Machine-learning estimates, not calculations

Cu₃Au(100) (Pm3̄m) with an In(001) (I4/mmm) overlayer
functional: surrogate r2SCAN+rVV10
work of separation: 2.33 J/m²

BaTe₃(001) (P4̄2₁m) with a Hf₅Ge₃(101̄0) (P6₃/mcm) overlayer
functional: surrogate r2SCAN+rVV10
remark: this method failed a lab check: work of separation
work of separation: 2.49 J/m²

TaON(111̄) (P2₁/c) with a Mn₂Au(001) (I4/mmm) overlayer
functional: surrogate r2SCAN+rVV10
remark: this method failed a lab check: work of separation
work of separation: 2.26 J/m²

CsPbBr₃(010) (Pnma) with a ThRh₃(100) (Pm3̄m) overlayer
functional: surrogate r2SCAN+rVV10
remark: this method failed a lab check: work of separation
work of separation: 1.57 J/m²

Sr₃BiN(110) (Pm3̄m) with a NbIr(100) (P4/mmm) overlayer
functional: surrogate r2SCAN+rVV10
remark: this method failed a lab check: work of separation
work of separation: 1.8 J/m²

CdP₂(100) (Pna2₁) with a LaCuO₃(101̄4) (R3̄c) overlayer
functional: surrogate r2SCAN+rVV10
remark: this method failed a lab check: work of separation
work of separation: 1.65 J/m²

YbPd(111) (Pm3̄m) with a W(110) (Im3̄m) overlayer
functional: surrogate r2SCAN+rVV10
work of separation: 3.45 J/m²

Im-3m W(110) on R-3m RbYS2(10-14)
functional: surrogate r2SCAN+rVV10
remark: this method failed a lab check: work of separation
work of separation: 1.15 J/m²

Pm-3m YAg(111) on Fd-3m C(111)
functional: surrogate r2SCAN+rVV10
remark: this method failed a lab check: work of separation
work of separation: 3.61 J/m²

I-42d CdSnP2(110) on P-4m2 HgCdTe2(100) [zincblende (110)]
functional: surrogate r2SCAN+rVV10
work of separation: 0.54 J/m²

P-421c Pd4Se(001) on Fm-3m MgSe(100)
functional: surrogate r2SCAN+rVV10
remark: this method failed a lab check: work of separation
work of separation: 1.58 J/m²

NiGe(001) (Pnma) with a Rh(111) (Fm3̄m) overlayer
functional: surrogate r2SCAN+rVV10
work of separation: 3.54 J/m²

ScPt(110) (Pm3̄m) with a Tc(101̄1) (P6₃/mmc) overlayer
functional: surrogate r2SCAN+rVV10
work of separation: 3.55 J/m²

Sr(001)/FeSi-type RhSi(001) interface
functional: surrogate r2SCAN+rVV10
remark: this method has passed no lab check, and failed one on pairs that react
work of separation: 2.06 J/m²

Na₃OCl(110) (Pm3̄m) with a RuTe₂(100) (Pa3̄) overlayer
functional: surrogate r2SCAN+rVV10
work of separation: 0.56 J/m²

Fm-3m YSb(100) on I4/mcm Mo5Si3(100)
functional: surrogate r2SCAN+rVV10
work of separation: 2.37 J/m²

GeTe(112̄0) (R3m) with a WN(0001) (P6̄m2) overlayer
functional: surrogate r2SCAN+rVV10
remark: this method failed a lab check: work of separation
work of separation: 2.45 J/m²

Hf₂N₂S(011̄1) (P3̄m1) with a W(100) (Pm3̄n) overlayer
functional: surrogate r2SCAN+rVV10
remark: this method failed a lab check: work of separation
work of separation: 2.95 J/m²

LaPt₂(100) (Fd3̄m) with a NiSb(101̄1) (P6₃/mmc) overlayer
functional: surrogate r2SCAN+rVV10
work of separation: 2.61 J/m²

P4/mcc TaTe4(100) on P42/mnm IrO2(100)
functional: surrogate r2SCAN+rVV10
work of separation: 0.84 J/m²

CrB(010) (Cmcm) with a NbSb₂(201̄) (C2/m) overlayer
functional: surrogate r2SCAN+rVV10
work of separation: 3 J/m²

Cmmm Ta5B6(010) on Fm-3m HgF2(110)
functional: surrogate r2SCAN+rVV10
remark: this method failed a lab check: work of separation
work of separation: 2.84 J/m²

LaOBr(001) (P4/nmm) with a MnAl(001) (P4/mmm) overlayer
functional: surrogate r2SCAN+rVV10
remark: this method failed a lab check: work of separation
work of separation: 0.39 J/m²

I-42d ZnGeP2(110) on Fm-3m NaF(100)
functional: surrogate r2SCAN+rVV10
work of separation: 0.23 J/m²